To the reader: each result here is what a machine-learned model estimates the named functional would give, not a calculation or measurement. Some random noise has been added.

Estimated r2SCAN meta-GGA puts the interfacial dopant segregation energy for an extra carbon atom between lattice sites at the boundary between Ge(110) and a film of Ir2Si (remark: an idealized interface) at -2.88 eV.
Our estimated r2SCAN meta-GGA estimate of the minimum segregation energy (interface minus semiconductor interior, at the most favourable site) for the Ni2Si (Co2Si type)/Ge(110) heterointerface hosting an extra boron atom between lattice sites (remark: an idealized interface) is -3.1 eV.
Going by estimated r2SCAN meta-GGA, the best-site segregation energy for a single chlorine interstitial in the interfacial region of Pt2Sn3/Si(111) (remark: an idealized interface) should be about -3.81 eV.
For the interfacial dopant segregation energy for an extra vanadium atom between lattice sites where GdSi2 meets Si(110) (remark: an idealized interface), the estimated r2SCAN meta-GGA value is about -2.59 eV.
The dopant segregation energy (positive if the dopant prefers the semiconductor interior to every interface site) for a single antimony atom replacing Si at the plane of contact between amorphous Y2O3 and SiGe(001) (remark: an idealized interface; a learned potential made the glass), according to estimated r2SCAN meta-GGA, is about -0.1 eV.
The estimated r2SCAN meta-GGA functional places the interfacial segregation energy for an extra tantalum atom between lattice sites at an interface site in the HfRu (relaxed from COD 1538250)/Si(001) stack (remark: an idealized interface) at -2.4 eV.
If you need the segregation energy per dopant atom for tellurium substituting for Si at the junction of YB2 and Si(001) (remark: an idealized interface), estimated r2SCAN meta-GGA gives -2.1 eV.
With the estimated r2SCAN meta-GGA functional, the interfacial dopant segregation energy for the scandium interstitial at an interface site in the Nb/SiGe(110) stack (remark: an idealized interface) works out to about -3.7 eV.
The segregation energy (best interface site versus semiconductor bulk, negative values favour pile-up) that estimated r2SCAN meta-GGA assigns to scandium at an interstitial site at the junction of Ta and Ge(001) (remark: an idealized interface) is about -2.2 eV.
For reference, the estimated r2SCAN meta-GGA interfacial segregation energy (energy at the preferred interface site, taking the semiconductor interior as zero) for an extra boron atom between lattice sites at the plane of contact between Pt and Si(111) (remark: an idealized interface) is -3.57 eV.
